Estimates, from a fitted model

Columns: ML-estimated α_L [10⁻⁶/K]; ML-estimated thermal conductivity [W/(m K)]; ML-estimated volume per atom [Å^3]
Ba$_3$Li$_3$InSiGe$_2$ | 18 0.9 27.4
Fe$_2$N$_{0.39}$O$_{0.26}$Zn$_{0.27}$ | 13 8 10.97
Ta$_2$O$_7$ | 7.2 5.2 13.71
orthorhombic GaScO$_3$ (Pnma) | 9 6.4 10.22
cubic Hf$_{0.2}$Zr$_{0.8}$Zn$_2$ (Fd$\bar{3}$m) | 13 19 16.81
Mn$_{0.72}$Cu$_{0.28}$Pt$_3$ | 10 32 14.70
KLaH$_2$ | 20 20 21.6
AlMn2N2 | 12 14 10.31
LaMg$_{0.04}$Cr$_{0.96}$O$_3$ | 9 4.8 11.71
Pb0.9Ga0.1Te | 20 1.2 32.8
SrSb$_2$C | 15 2.9 27.9
Mg$_2$Ir | 13 54 17.18
Nb3Ni3C | 9 5.7 12.87
Na2F | 44 62 18.34
Ca$_3$Mg$_2$Si$_2$ | 16 1.9 24.7
YbIn$_2$Ge$_2$ | 16 13 24.4